ML-r2SCAN predicts that AlGaCuO4 (P-62m) has a B_0 of 192 GPa. ML-PBEsol predicts that Ti2Ge3 (#63) has a room-temperature resistivity of 43.7 μΩ cm. ML-r2SCAN+U and HSE06 predicts that Pr2Mn3Cr8Cd3O24 (#204) has an electronic part of the relative permittivity (ε_el) of 5.65. ML-HSE06 gives a-Ge19Sb31Se50 (remark: a learned potential made the glass) an estimated band gap (tail states excluded) of 1.67 eV. ML-HSE06 predicts that Sr3Sn2Cl10 (#166) has an estimated VBM–CBM gap of 3.92 eV. ML-r2SCAN+rVV10 predicts that a-(ZrO2)0.44(MgO)0.253(HfO2)0.209(Al2O3)0.099 (remark: a learned potential made the glass) has an E of 140 GPa. ML-r2SCAN gives CuI (110) (#216) an IP of 5.08 eV. ML-r2SCAN+rVV10 predicts that cubic K2O(111) with a fcc Co(110) overlayer (remark: this method failed a lab check) has a work per unit area to separate the interface into two free surfaces of 0.58 J/m². ML-r2SCAN+rVV10 with HSE06 band edges gives the Ag(001)–Al-terminated LiAlO2(101) interface a barrier height Φ_Bn of 3.25 eV. ML-r2SCAN+rVV10 with HSE06 band edges gives I4mm Pb2ZrTiO6(110) [perovskite (100)] on R-3m MgCN2(01-12) a valence-band edge of Pb2ZrTiO6 above that of MgCN2 of -0.01 eV. ML-r2SCAN+rVV10 predicts that amorphous Ti16Ge12Te41S31 (remark: a learned potential made the glass) has a formation energy per atom (E_form) of -0.39 eV per atom. ML-r2SCAN0 predicts that Li2ZrO3 (R-3) has an electronic part of the relative permittivity (ε_el) of 3.35. ML-r2SCAN+D4 gives the (100) surface of Na2Si2O5 (I41) an IP of 5.57 eV. ML-r2SCAN predicts that Li2AuMg (#216) has a shear modulus of elasticity of 19.8 GPa. ML-r2SCAN+rVV10 predicts that amorphous Hf59Al28Ba13 oxide (remark: a learned potential made the glass) has a formation energy per atom (E_form) of -3.56 eV per atom. ML-r2SCAN, quasi-harmonic to first order predicts that Ca3Fe3Al2 (#123) has a mean linear thermal expansion coefficient at 300 K from r2SCAN of 14.8 ppm/°C. ML-r2SCAN+rVV10 with HSE06 band edges predicts that a film of hexagonal AlN(11-20) on tetragonal CaHCl(001) has a valence-band edge of AlN above that of CaHCl of 0.89 eV. ML-r2SCAN gives CaIr6Sn5 (Cmmm) a shear modulus of elasticity of 66 GPa. ML-r2SCAN predicts that Ta2ScIrGe2 (#6) has a m_h of 0.79 mₑ. ML-r2SCAN+rVV10 gives CaLa2YTe4 (#10) a formation energy per atom of -1.78 eV per atom. ML-HSE06 gives Cl at the O position in Sr2Ta2O7 (#36) (remark: further charges may be stable) a donor level (+/0) above E_v of 4.43 eV. ML-r2SCAN+rVV10 predicts that amorphous P15Se47S38 (remark: a learned potential made the glass) has a formation energy per atom (E_form) of 0.03 eV per atom. ML-r2SCAN predicts that CaCu6Si2 (#225) has a formation energy per atom of -0.16 eV per atom. ML-r2SCAN+rVV10 predicts that Rb2HgSe (Iba2) (remark: without LO-TO splitting) has a maximum zone-center phonon frequency (no LO-TO splitting) of 147 1/cm. ML-r2SCAN+rVV10 gives CdNb2O6 (#60) a B_0 of 150 GPa. ML-r2SCAN and HSE06 gives Gd(SeO4)(OH) (#14) a static dielectric constant κ of 9.2. ML-DD-RSH-CAM with spin-orbit coupling predicts that C15H18Cl2O (C2) has an estimated VBM–CBM gap of 6.86 eV. ML-r2SCAN gives a-(Al2O3)0.342(SiO2)0.63(Ta2O5)0.027 (remark: a learned potential made the glass) a formation energy per atom (ΔE_f) of -3.00 eV per atom. ML-r2SCAN+U gives Fe7Sc(PO4)8 (10-1) (#1) a specific surface energy of 0.54 J/m². an ML model of the study of a defect (r2SCAN+rVV10, against HSE06's band edges) gives Hg on Ga's site in Ga5As4P (P-4m2) (remark: further charges may be stable) a defect formation energy for a midgap Fermi level, minimized over the allowed atomic chemical potentials of 0.40 eV. ML-r2SCAN predicts that Li2Ni3F8 (20-1) (#12) (from the bulk band edges) has an IP of 7.60 eV. ML-r2SCAN+U gives Rb5O4 (#10) an estimated VBM–CBM gap of 0.46 eV.